Estimated by a model fitted to DFT

Task: estimate the ML-predicted r2SCAN result for C_int^+2 in zircon, ZrSiO4.
Answer: activation energy for migration 1.96 eV

Task: estimate the surrogate r2SCAN result for Ru atom at an interstitial site in charge state +1 in zinc-blende InP.
Answer: energy barrier for diffusion (excluding formation) 0.87 eV

Q: What does ML-predicted HSE06 give for the interstitial Sn atom with charge +2 in YOF (rhombohedral)?
A: The long-range migration barrier is 1.92 eV.

Q: What does ML-estimated HSE06 give for the +1 state of Fe in interstitial configuration in WSe2 (bulk 2H)?
A: The energy barrier for diffusion (excluding formation) is 0.82 eV.

Q: What does ML-estimated r2SCAN give for Nb_Y bound to a nearest-neighbour Y vacancy in the -3 charge state in bixbyite Y2O3?
A: The energy barrier for diffusion (excluding formation) is 3.03 eV.

Q: What does surrogate DFT-r2SCAN give for vanadium interstitial migration in aluminium arsenide [F-43m, #216] (zinc-blende, neutral)?
A: The migration barrier is 1.4 eV.

Q: What does surrogate HSE06 give for N hopping via vacancies in ZrO2 [P42/nmc] (tetragonal, on O's site, paired with a vacancy of O, charge -1)?
A: The kinetic barrier to long-range diffusion is 2.48 eV.

Q: What does ML-estimated r2SCAN give for vacancy-mediated Ru diffusion in Ni [Fm-3m] (fcc, on Ni's site, paired with a vacancy of Ni)?
A: The migration barrier is 1.42 eV.